Estimates only: a machine-learned model predicted what each named method would give, and no value below is a calculation or measurement. Some random noise has been added.

Method: ML-r2SCAN+rVV10; property: work of separation (relaxed, with the impurity staying on whichever surface gives the lower energy); structure: the Au(111)/O-ended PtCoO2(0001) (delafossite structure) interface after the addition of 1.0e15 atoms/cm² of F (remark: this method has passed no lab check, and failed one on pairs that react); value: about 0.91 J/m2.
ML-r2SCAN+rVV10 | Hf-ended HfB2(0001) (aluminium diboride structure) coated with Ag(111), with 3.4e14 atoms/cm² of H at the boundary (remark: this method has passed no lab check, and failed one on pairs that react) | relaxed interfacial work of separation | about 2.8 J/m2
In the case of the interface between Au(001) and ReB2(10-10) (rhenium diboride structure) containing N at 1/4 monolayer coverage (remark: not checked against measurements), the relaxed adhesion energy (work per area to split the interface, minimized over which surface keeps the impurity) from ML-r2SCAN is 2.2 J/m2.
With exchange and correlation described by ML-r2SCAN, the impurity-modified work of separation for Nb(110) deposited over H at a dose of 6.0e14 cm^-2 on Ta-ended Ta2B(001) (CuAl2 structure) (remark: not checked against measurements) is 3.8 J/m2.
For the Pd(111)/S-ended 211 MAX-type Ti2SC(0001) boundary decorated with an amount of B equivalent to 3/4 ML (remark: not checked against measurements), the impurity-modified work of separation expected from ML-r2SCAN is about 1.5 J/m².
Our ML-r2SCAN estimate of the relaxed work of separation (cost per unit area of detaching the film, with the impurity on the more favourable face) for Sn(100) bonded to B-type pentoxide-type Nb2O5(111) with 6.0e14 Zr atoms per square centimetre in between (remark: not checked against measurements) is 1.0 J/m².
Within ML-r2SCAN+rVV10, the interfacial work of separation (both surfaces relaxed, impurity retained by the one that binds it more strongly) for a layer of W(110) on a substrate of polar orthorhombic hafnia-type ZrO2(110) with 1.0e15 N atoms per square centimetre sandwiched between them (remark: this method failed a lab check: a work of adhesion's change between two substrates) comes to about 1.5 J/m2.
The ML-r2SCAN+rVV10 prediction for the relaxed work of adhesion of Au(001)/baddeleyite-type HfO2(-111) with Cr at a coverage of 0.60 ML between film and substrate (remark: this method failed a lab check: a work of adhesion's change between two substrates) is about 1.6 J/m2.
According to ML-r2SCAN, the work of adhesion (energy per area to part the interface into relaxed surfaces, leaving the impurity where the energy is lower) for Mo(110) in contact with X1 oxyorthosilicate-type La2SiO5(100) across an interface containing a sheet density of 7.6e14 B atoms per cm² (remark: not checked against measurements) equals about 0.9 J/m².
The entry for an overlayer of Ce(001) on Ta2C(01-12) (anti-CdI2 structure) with 4.4e14 O atoms per square centimetre at the buried interface (remark: not checked against measurements) records the ML-r2SCAN relaxed interfacial work of separation as 2.7 J/m2.
Modelling Cu(001) deposited over 8.0 Cl atoms per square nanometre on pseudobrookite-type Ta3N5(110) (remark: this method failed its lab check) with ML-r2SCAN+rVV10, one finds that the separation energy per unit area (after relaxation, impurity kept on the side that minimizes the energy) is 0.56 J/m2.
The ML-r2SCAN+rVV10 result for the relaxed work of separation of Pd-ended PdCoO2(0001) (delafossite structure) covered first with B at 10.9 atoms per nm² and then with Pt(001) (remark: this method has passed no lab check, and failed one on pairs that react) is 4.8 J/m2.
For Ir(001) on IrO2(101) (rutile structure) with 0.90 ML of S between them (remark: this method has passed no lab check, and failed one on pairs that react), we find the ML-r2SCAN+rVV10 interfacial work of separation to be 0.84 J/m2.
Turning to K(110) on LaAlO3(11-20) (rhombohedral perovskite structure) with O at a dose of 8.2e14 cm^-2 trapped beneath the film (remark: not checked against measurements), the ML-r2SCAN film-substrate work of separation (including relaxation, with the impurity remaining on the surface where it is more stable) amounts to about 0.9 J/m².
If ML-r2SCAN is used for Bi(0001) bonded to TaN-ended tungsten carbide-type TaN(10-11) with S impurities at 3.0e14 cm⁻² in between (remark: not checked against measurements), the resulting relaxed separation energy per unit area is 0.4 J/m2.
In the case of the Rh(111)-on-PdCoO2(01-12) (delafossite structure) interface carrying Cl impurities at 7.3e14 cm⁻² (remark: not checked against measurements), the relaxed work of adhesion from ML-r2SCAN is about 0.3 J/m².
